Approximate values: calculated results with some random noise added.

What does approximate r2SCAN+rVV10 with HSE06 band edges give for the valence band offset E_v(film) − E_v(substrate) of hexagonal GaN(10-10) with a CaO2(001) overlayer? -0.19 eV.
In the case of Sr on Hf's site next to Ta on Hf's site in HfO2 (Pca21), the metastable (-1/0) thermodynamic transition level above the valence band edge from approximate HSE is 1.1 eV.
The short answer is that the approximate r²SCAN E_form(vacancy) for diffusion of rhodium-site gold via rhodium vacancies in fcc rhodium is about 1.84 eV.
For Sn migration by the interstitial mechanism in ZnS (F-43m, zinc-blende, charge +2) (remark: In r2SCAN a form with the displaced host atom further from the guest, or the host further rearranged, lies up to 0.2 eV below the lowest compact form), the migration barrier in all three dimensions at the approximate HSE level of theory is 0.45 eV.
This section concerns substitutional P on Si site 1 (2 Ge and 2 Si neighbors) in layer 3 of the a-Ti0.50(Si,Ge)0.50/Si0.5Ge0.5 interface (sample 9), whose change in electron Schottky barrier height in approximate r2SCAN (VASP, relaxed) is -0.29 eV.
The approximate HSE prediction for the binding energy for neutral defects (isolated defects minus complex) of In on Zn's site next to S on O's site in wurtzite ZnO (P63mc) is -0.3 eV.
The approximate PBE0 value of the (-1/0) thermodynamic transition level above the valence band edge for a lithium–vacancy defect pair (Li_Zn–V_In) in IGZO (P2/m, #10, ordered alloy structure) (remark: Li_Zn–v_In(0) can rearrange into a lower defect; the host may rearrange around Li_Zn–v_In(0); the host may rearrange around Li_Zn–v_In(-1); Li_Zn–v_In can rearrange into a lower defect) is 1.1 eV.
The table lists the approximate r2SCAN with HSE06 band edges n-type SBH for a V3Sb contact on c-BN(110) (remark: this method failed its lab check) as about 3.6 eV.
Using approximate HSE, we find that the binding energy for neutral defects (isolated defects minus complex) for an oxygen–oxygen defect pair (O_i–O_i) in zinc-blende Si0.5Ge0.5 (ordered alloy structure) is 0.32 eV.
The entry for C2/m SrBi2O4(100) on R-3m KDyS2(10-14) (remark: 4f levels left out) records the approximate r2SCAN+rVV10 with HSE06 band edges valence band offset E_v(film) − E_v(substrate) as about -0.6 eV.
